Surrogate-model predictions

ML-predicted r2SCAN+rVV10 run on film of hexagonal MgB₂(101̄1) on zinc-blende ZnTe(111)B (remark: this method failed a lab check: work of separation) finished: W_sep = 0.81 J m⁻²
ML-predicted r2SCAN+rVV10 run on film of L12 NbIr₃(110) on WC-type ZrTe(112̄0) finished: W_sep = 3.45 J m⁻²
ML-predicted r2SCAN+rVV10 run on film of tetragonal GeO₂(100) on cubic BP(100) finished: W_sep = 2.79 J m⁻²
ML-predicted r2SCAN+rVV10 run on Pm-3m MgAu(110) on R-3m Ba3V2O8(01-12) (remark: this method failed a lab check: work of separation) finished: W_sep = 0.93 J m⁻²
ML-predicted r2SCAN+rVV10 run on film of C15 YPt₂(111) on tetragonal Sr₂TiO₄(001) (remark: this method failed a lab check: work of separation) finished: W_sep = 1.53 J m⁻²
ML-predicted r2SCAN+rVV10 run on film of rhombohedral SrCN₂(011̄2) on rhombohedral LaAlO₃(101̄4) finished: W_sep = 1.27 J m⁻²
ML-predicted r2SCAN+rVV10 run on Pnma LaYO3(100) on P4/nmm CaHCl(001) finished: W_sep = 0.39 J m⁻²
ML-predicted r2SCAN+rVV10 run on film of fcc Cu(110) on C15 HfMo₂(111) finished: W_sep = 3.89 J m⁻²
ML-predicted r2SCAN+rVV10 run on film of cubic Ta₃Al₂C(100) on tetragonal Fe₂B(001) finished: W_sep = 4.35 J m⁻²
ML-predicted r2SCAN+rVV10 run on film of Chevrel-phase Mo₃Te₄(112̄0) on cubic HfRu(100) finished: W_sep = 2.3 J m⁻²
ML-predicted r2SCAN+rVV10 run on RuB₂(110)/Ba(110) interface (remark: this method has passed no lab check, and failed one on pairs that react) finished: W_sep = 2 J m⁻²
ML-predicted r2SCAN+rVV10 run on film of cubic LaRh₂(110) on WC-type MoP(101̄1) finished: W_sep = 3.47 J m⁻²
ML-predicted r2SCAN+rVV10 run on Fm-3m Co2FeAl(100) on I-4 Ni3P(100) finished: W_sep = 3.94 J m⁻²
ML-predicted r2SCAN+rVV10 run on film of orthorhombic MoO₃(100) on orthorhombic V₂MoO₈(010) finished: W_sep = 0.51 J m⁻²
ML-predicted r2SCAN+rVV10 run on Pnma BeAl2O4(100) on Pbcn AlTaO4(001) finished: W_sep = 2.01 J m⁻²
ML-predicted r2SCAN+rVV10 run on Fm-3m Al(111) on Fm-3m PbS(111) (remark: this method failed a lab check: work of separation) finished: W_sep = 0.46 J m⁻²
ML-predicted r2SCAN+rVV10 run on Pm-3m ZrRh3(100) on Pm-3m TbMg(100) finished: W_sep = 4.45 J m⁻²
ML-predicted r2SCAN+rVV10 run on Pa-3 PdAs2(111) on R-3m Bi4Te3(10-14) (remark: this method failed a lab check: work of separation) finished: W_sep = 1.31 J m⁻²
ML-predicted r2SCAN+rVV10 run on Im-3m Li(111) on Fm-3m Ag(111) finished: W_sep = 1.62 J m⁻²
ML-predicted r2SCAN+rVV10 run on film of trigonal Zr₅Te₆(112̄0) on tetragonal Nb₄N₅(001) finished: W_sep = 1.85 J m⁻²
ML-predicted r2SCAN+rVV10 run on film of α2-Ti₃Al(0001) on cubic Ar(111) (remark: this method failed a lab check: work of separation) finished: W_sep = 0.12 J m⁻²
ML-predicted r2SCAN+rVV10 run on P63/mmc WSe2(0001) on Fm-3m Rb2PtCl6(111) finished: W_sep = 0.26 J m⁻²
ML-predicted r2SCAN+rVV10 run on Nb(110) on LiNbO3(11−20) (lithium niobate structure) (remark: this method failed a lab check: a work of adhesion's change between two substrates) finished: W_sep = 2.47 J m⁻²
ML-predicted r2SCAN+rVV10 run on film of hexagonal Cd(0001) on cubic BaTe(100) (remark: this method failed a lab check: work of separation) finished: W_sep = 0.57 J m⁻²